# Learned estimates of DFT results for possibly hypothetical materials

Q: What does ML-r²SCAN+D4 give for NaCu₂PSe₄ (space group I-42m)?
A: The mean lattice thermal conductivity with one isotope of each element at 300 K by the Boltzmann equation in r2SCAN is 0.80 W/(m K).

Q: What does ML-r²SCAN+rVV10 give for Pb₂S₃ (space group Pnma) (at 300 K)?
A: The isotopically pure lattice thermal conductivity is 1.02 W/(m K).

Q: What does ML-r²SCAN give for Rb₄GeO₄ (space group P6₃/m)?
A: The mean lattice thermal conductivity with one isotope of each element at 300 K by the Boltzmann equation in r2SCAN is 0.84 W/(m K).

Task: estimate the ML-r²SCAN result for Na₆Cu₂P₃Se₃S₇ (space group C2/m) (at 300 K).
Answer: isotopically pure lattice thermal conductivity 0.66 W/(m K)